# Properties predicted by machine learning for real and hypothetical materials (not first-principles results)

Q: What does ML-GW (G₀W₀@HSE06) give for K4(S2)(CO3) (space group P-6m2)?
A: The predicted energy gap is 5.32 eV.

Q: What does ML-hybrid DFT (HSE06) give for monoclinic ZnMoO4 (zinc molybdenum oxide) (space group C2/c)?
A: The predicted energy gap is 4.17 eV.

Q: What does ML-hybrid DFT (HSE06) give for Zr3SiO8 (space group P-43m)?
A: The predicted energy gap is 5.52 eV.

Q: What does ML-hybrid DFT (HSE06) give for triclinic Al2Tl14Sn7Te12S14 (space group P-1)?
A: The predicted energy gap is 1.13 eV.

Q: What does ML-hybrid DFT (HSE06) give for monoclinic Cs2KLi3As2 (space group Pm)?
A: The predicted energy gap is 1.22 eV.

Q: What does ML-G0W0 with spin-orbit coupling give for monoclinic Mg6WN8Se (space group Pm)?
A: The predicted energy gap is 4.50 eV.

Task: estimate the ML-HSE06+D3 result for tetragonal CsGe2O4F5 (space group I-42m).
Answer: predicted energy gap 5.42 eV

Q: What does ML-hybrid DFT (HSE06) give for La4Hf2SnS2O14 (space group Pma2)?
A: The predicted energy gap is 3.52 eV.

Task: estimate the ML-HSEsol result for monoclinic LiFeMo4S10 (space group Pm).
Answer: predicted energy gap 0.50 eV

Q: What does ML-hybrid DFT (HSE06) give for trigonal CrCuPC3O7 (space group P-3m1)?
A: The predicted energy gap is 2.34 eV.

Task: estimate the ML-hybrid DFT (HSE06) result for trigonal Ta2AlZnAsIr (space group P-3m1).
Answer: predicted energy gap 0.00 eV

Q: What does ML-hybrid DFT (HSE06) give for monoclinic Mg2Ta2TiSi2SO16 (space group C2/m)?
A: The predicted energy gap is 4.28 eV.

Q: What does ML-hybrid DFT (HSE06) give for rhombohedral SrZrCl6 (space group R-3)?
A: The predicted energy gap is 4.92 eV.

Task: estimate the ML-hybrid DFT (HSE06) result for rhombohedral TlSrTeI (space group R3m).
Answer: predicted energy gap 2.83 eV

Task: estimate the ML-hybrid DFT (HSE06) result for CaY2Si3O10 (space group P-1).
Answer: predicted energy gap 6.83 eV

Q: What does ML-hybrid DFT (HSE06) give for triclinic C16H15I3Se2 (space group P-1)?
A: The predicted energy gap is 2.27 eV.

Q: What does ML-hybrid DFT (HSE06) give for triclinic C5H6F6O2 (space group P1)?
A: The predicted energy gap is 7.83 eV.

Task: estimate the ML-hybrid DFT (HSE06) result for Cs3Ta2AsS11 (space group P21/c).
Answer: predicted energy gap 2.77 eV

Q: What does ML-HSE06+D3 give for orthorhombic MgMn2Se3 (space group Immm)?
A: The predicted energy gap is 2.33 eV.

Task: estimate the ML-hybrid DFT (HSE06) result for LaTa4Mn4FeO18 (space group Ibam).
Answer: predicted energy gap 1.58 eV

Task: estimate the ML-hybrid DFT (HSE06) result for monoclinic C12H8Br2P2O2Ru (space group Pc).
Answer: predicted energy gap 3.79 eV

Task: estimate the ML-hybrid DFT (HSE06) result for monoclinic Hf2H17C6N3O5 (space group P2_1).
Answer: predicted energy gap 5.75 eV

Q: What does ML-hybrid DFT (HSE06) give for triclinic I2SeCl2 (space group P-1)?
A: The predicted energy gap is 2.18 eV.

Task: estimate the ML-hybrid DFT (HSE06) result for monoclinic K2ZnO(O2) (space group Cc).
Answer: predicted energy gap 3.70 eV

Q: What does ML-hybrid DFT (HSE06) give for orthorhombic Sr2AgBi (space group Amm2)?
A: The predicted energy gap is 0.00 eV.

Q: What does ML-hybrid DFT (HSE06) give for Y4Fe3O12 (space group C2/m)?
A: The predicted energy gap is 1.11 eV.

Q: What does ML-hybrid DFT (HSE06) give for monoclinic Be3(PO4)2·2H2O (space group C2/c)?
A: The predicted energy gap is 8.03 eV.

Task: estimate the ML-hybrid DFT (HSE06) result for monoclinic Ca3V4Zn3O16 (space group P2_1).
Answer: predicted energy gap 4.61 eV

Q: What does ML-hybrid DFT (HSE06) give for monoclinic LiCaBrCl2 (space group P2_1/m)?
A: The predicted energy gap is 6.40 eV.

Task: estimate the ML-hybrid DFT (HSE06) result for rhombohedral Li2PbSnBr6 (space group R3).
Answer: predicted energy gap 3.72 eV

Task: estimate the ML-hybrid DFT (HSE06) result for trigonal Mg3Be4As4Se (space group P3m1).
Answer: predicted energy gap 1.51 eV

Q: What does an ML model of an optimally tuned hybrid give for SrY2O4 (space group Fd-3m)?
A: The predicted energy gap is 6.33 eV.